Estimated by a model fitted to DFT

When Al on Mg's site next to interstitial Cr in rock-salt MgO is calculated with ML-HSE06, the binding energy (positive if they attract) (Fermi level at the valence band's top) is -1.1 eV.

When a vacancy on the Ga site beside La in place of one Ga atom in zinc-blende GaAs in F-43m is calculated with ML-HSE06, the binding energy (positive if they attract) (Fermi level at the valence band's top) is 0.66 eV.

When Na at a site normally held by Si adjacent to interstitial Na in α-quartz SiO2 is calculated with ML-predicted HSE06, the complex binding energy with E_F at the conduction band's bottom is 1.16 eV.

We ran surrogate HSE06 on a complex of Ag on the Sn sublattice and Zr on the Sn sublattice at nearest-neighbour separation in rutile SnO2 and found that its binding energy (Fermi level at the conduction band's bottom) is 0.33 eV.

We ran ML-HSE06 on a sodium atom at an interstitial site beside a nitrogen atom at an interstitial site in silicon and found that its fixed-charge binding energy for N_i(+1) + Na_i(+1) → N_i–Na_i(+2) is 0.16 eV.

We ran ML-HSE06 on Ge on Si's site next to Sb on Si's site in SiGe, ordered as zinc blende (the real alloy is random) and found that its binding energy (positive if they attract) (Fermi level at the valence band's top) is -0.03 eV.

We ran estimated HSE06 on the nearest-neighbour pair of the Sc-on-C substitution and the B_C substitutional defect in diamond and found that its reaction energy gain for B_C(-1) + Sc_C(0) → B_C–Sc_C(-1) is 0.18 eV.

We ran ML-HSE06 hybrid DFT on a complex of a nitrogen interstitial and a vanadium interstitial in fluorite CaF2 and found that its binding energy ((N_i–vanadium_i)^3+ from N_i^+ + vanadium_i^2+, positive if bound) is -0.58 eV.